Estimates from a network trained on simulations:

YNbPb(11-20) surface (space group #189) | ML-DFT (r2SCAN) | specific surface energy: 1.22 J/m²
GaPd3 (space group P-4b2) | ML-DFT (r2SCAN) | orientation-averaged linear expansion coefficient α(300 K): 13.3 ×10⁻⁶ K⁻¹
Rb4ZnHgS4 (space group Pbcm) | ML-hybrid DFT (HSE06) | predicted band gap: 2.95 eV
CuAl₃Se (space group #166) | ML-r2SCAN+rVV10, quasi-harmonic to first order | direction-averaged linear expansion coefficient α_L(300 K) computed with the r2SCAN functional: 13.0 ×10⁻⁶ K⁻¹